Estimated by a model fitted to DFT

Task: estimate the ML-estimated r²SCAN+rVV10 result for P-31c Ti3O(0001) on P63/mmc Ru2B3(10-11).
Answer: work of separation 5.86 J/m²

Q: What does ML-estimated r²SCAN+rVV10 give for Ta₂N(0001) (P3̄1m) deposited on BeO(101̄0) (P6₃mc) (remark: this method failed a lab check: work of separation)?
A: The work of separation is 1.86 J/m².

Task: estimate the ML-estimated r²SCAN+rVV10 result for IrO₂(110) (P4₂/mnm) deposited on ScPdSb(100) (F4̄3m) (remark: this method failed a lab check: work of separation).
Answer: work of separation 2.65 J/m²

Q: What does ML-estimated r²SCAN+rVV10 give for Pt(001)/CaO(110) (remark: this method failed a lab check: a work of adhesion's change between two substrates)?
A: The work of separation is 2.07 J/m².

Q: What does ML-estimated r²SCAN+rVV10 give for P4/mmm MnIr(110) on P-4m2 AlGaAs2(100) [zincblende (110)] (remark: this method failed a lab check: work of separation)?
A: The work of separation is 2.58 J/m².

Task: estimate the ML-estimated r²SCAN+rVV10 result for FeNi₃(111) (Pm3̄m) deposited on Si₂N₂O(100) (Cmc2₁) (remark: this method failed a lab check: work of separation).
Answer: work of separation 2.27 J/m²

Q: What does ML-estimated r²SCAN+rVV10 give for C(0001) (P6₃/mmc) deposited on Ta₅Ge₃(101) (I4/mcm)?
A: The work of separation is 1.07 J/m².

Task: estimate the ML-estimated r²SCAN+rVV10 result for Fm-3m PbF2(110) on Ima2 Sr2In2O5(100).
Answer: work of separation 1.7 J/m²

Q: What does ML-estimated r²SCAN+rVV10 give for CoPt(001) (P4/mmm) deposited on TmAu(110) (Pm3̄m)?
A: The work of separation is 3.78 J/m².

Q: What does ML-estimated r²SCAN+rVV10 give for Tm(101̄0) (P6₃/mmc) deposited on TaRu(101) (P4/mmm)?
A: The work of separation is 3.5 J/m².

Q: What does ML-estimated r²SCAN+rVV10 give for Pt₂B(0001) (P6₃/mmc) deposited on Co₂FeAl(111) (Fm3̄m)?
A: The work of separation is 4.18 J/m².

Q: What does ML-estimated r²SCAN+rVV10 give for Fm-3m NdS(100) on P63/mmc NiAs(10-10)?
A: The work of separation is 1.42 J/m².

Q: What does ML-estimated r²SCAN+rVV10 give for Ti₂AlC(0001) (P6₃/mmc) deposited on Ho(0001) (P6₃/mmc)?
A: The work of separation is 3.11 J/m².

Task: estimate the ML-estimated r²SCAN+rVV10 result for Fm-3m Ir(111) on R-3c AlF3(10-11) (remark: this method failed a lab check: work of separation).
Answer: work of separation 0.57 J/m²

Task: estimate the ML-estimated r²SCAN+rVV10 result for P-3m1 ThCu2P2(0001) on Pm-3m PbTiO3(110).
Answer: work of separation 0.68 J/m²

Q: What does ML-estimated r²SCAN+rVV10 give for CaSnF₆(011̄2) (R3̄) deposited on AgGaTe₂(101) (I4̄2d)?
A: The work of separation is 0.29 J/m².

Task: estimate the ML-estimated r²SCAN+rVV10 result for P4/mmm CoPt(100) on I-42d CdSiAs2(110) (remark: this method failed a lab check: work of separation).
Answer: work of separation 2.5 J/m²

Task: estimate the ML-estimated r²SCAN+rVV10 result for IrAs₃(110) (Im3̄) deposited on PbS(110) (Fm3̄m).
Answer: work of separation 1.22 J/m²

Q: What does ML-estimated r²SCAN+rVV10 give for NbB₂(101̄1) (P6/mmm) deposited on ScAlO₃(001) (Pnma) (remark: this method failed a lab check: work of separation)?
A: The work of separation is 1.45 J/m².

Q: What does ML-estimated r²SCAN+rVV10 give for HoRh(110) (Pm3̄m) deposited on In₂Ge₂O₇(010) (C2/m) (remark: this method failed a lab check: work of separation)?
A: The work of separation is 3 J/m².

Q: What does ML-estimated r²SCAN+rVV10 give for NiSi₂(110) (Fm3̄m) deposited on Bi₂O₂Se(103) (I4/mmm) (remark: this method failed a lab check: work of separation)?
A: The work of separation is 1.15 J/m².

Q: What does ML-estimated r²SCAN+rVV10 give for Zr₅Te₆(112̄0) (P3̄m1) deposited on InP(110) (F4̄3m) (remark: this method failed a lab check: work of separation)?
A: The work of separation is 1.06 J/m².

Q: What does ML-estimated r²SCAN+rVV10 give for C2/m As2Te3(201) on Fm-3m MgS(100)?
A: The work of separation is 0.26 J/m².

Task: estimate the ML-estimated r²SCAN+rVV10 result for Rh₂P(111) (Fm3̄m) deposited on TaNi₂(110) (I4/mmm).
Answer: work of separation 3.55 J/m²